Neural-network predictions for possibly hypothetical materials (not simulated directly)

We ran ML-r2SCAN+U on Mg2CuF6 (space group P-31m) and found that its predicted derivative of the smallest direct gap with respect to ln V is 1.73 eV. When ZnAlF5 (space group P-1) is calculated with ML-r2SCAN+U, the predicted derivative of the smallest direct gap with respect to ln V is -3.07 eV. When Na2C3N3 (space group C2) is calculated with ML-r2SCAN, the predicted derivative of the smallest direct gap with respect to ln V is 0.93 eV. We ran ML-r2SCAN+U+rVV10 on Al2TiBr8 (space group Pnnm) and found that its predicted derivative of the smallest direct gap with respect to ln V is 0.59 eV. When Al2SnTe (space group P-4m2) is calculated with ML-r2SCAN+rVV10, the predicted derivative of the smallest direct gap with respect to ln V is -0.78 eV. We ran ML-r2SCAN+U on Gd2MnTiO6 (space group P21/c) and found that its predicted derivative of the smallest direct gap with respect to ln V is 5.10 eV. When Ba2ScBiO6 (space group C2/m) is calculated with ML-r2SCAN, the predicted derivative of the smallest direct gap with respect to ln V is -7.54 eV. When AgGeAuO4 (space group Imma) is calculated with ML-r2SCAN+U, the predicted derivative of the smallest direct gap with respect to ln V is -0.42 eV. When KAc2SbTe2 (space group Pm) is calculated with ML-r2SCAN+rVV10, the predicted derivative of the smallest direct gap with respect to ln V is 2.20 eV. We ran ML-r2SCAN+U on copper(II) molybdate (space group Cmmm) and found that its predicted derivative of the smallest direct gap with respect to ln V is 3.60 eV. We ran ML-r2SCAN+U on Sr3Fe5Bi6O19 (space group R-3c) and found that its predicted derivative of the smallest direct gap with respect to ln V is 1.90 eV. We ran ML-r2SCAN+U on Cr8Cu2O5F14 (space group Aem2) and found that its predicted derivative of the smallest direct gap with respect to ln V is -0.61 eV.